Surrogate-model predictions

{"compound": "monoclinic HfO2", "space_group": "P21/c", "system": "Si on Hf's site next to interstitial Mn", "method": "estimated HSE", "remark": "shallow levels aren't counted", "(2+/+) level relative to the valence band maximum [eV]": 2.75}